# Output of a DFT surrogate for materials that may not exist (not simulated directly)

Ag-Cs-Bi compound Ag3Cs3Bi2 [#156] by ML-r2SCAN+rVV10 -> hole effective mass 1.37 m0
Hf-Nb-Ir compound HfNbIr2 [#38] by ML-r2SCAN -> intraband plasma frequency 4.47 eV
Mo3Sb (molybdenum antimonide) [#223], (100) surface by ML-r2SCAN+rVV10 -> work function 4.27 eV
zirconium carbide (100)/1L tin disulfide by ML-r2SCAN+rVV10 with HSE06 band edges (remark: this method failed a lab check) -> n-type Schottky barrier 0.14 eV
ScFe5Pd2Pt2 [P3m1] by ML-r2SCAN -> intraband plasma frequency 4.05 eV
Fe5Ir [Cmmm], (112) surface by ML-r2SCAN -> surface energy per unit area 2.64 J m⁻²
amorphous Pr0.6Y0.4O1.5 on 4H-SiC by ML-r2SCAN with hybrid band edges (remark: a learned potential made the glass; this method failed a lab check; 4f levels left out) -> electron tunneling barrier -0.16 eV
F3H3HgO [#216] by ML-r2SCAN+rVV10 -> hole effective mass 2.78 m0
BaHfxTi1−xO3 (x = 0.25)/potassium niobate heterostructure (substrate: KNbO3(001)) by an ML model of a dielectric-dependent hybrid + spin-orbit coupling (remark: this method failed a lab check) -> barrier height for holes going from the first layer to the second layer -0.06 eV
Mn [#217], dilute limit of Au doping by ML-r2SCAN -> solution energy referenced to the solute's elemental chemical potential -0.39 eV
Si24Ga9Te53Se14 glass by an ML model of a learned potential -> ρ_mass 4.29 g/cc
YbMgGa4 [P-6m2], (11-22) surface by ML-r2SCAN -> meta-GGA (r2SCAN) adsorption energy for *O -1.55 eV
IGZO (11-20) covered by tellurium trioxide (01-12) by ML-r2SCAN+rVV10 with HSE06 band edges -> barrier height for holes going from the film to the substrate -1.87 eV
Y-Co-Al compound Y2Co2Al [#71] by ML-r2SCAN -> intraband plasma frequency 2.84 eV
Pt3Ag on amorphous HfO2 by ML-r2SCAN (remark: a learned potential made the glass) -> unrelaxed work of adhesion 1.28 J m⁻²
B4CuNi2 [#166], (10-14) surface by ML-r2SCAN -> surface energy per unit area 1.66 J m⁻²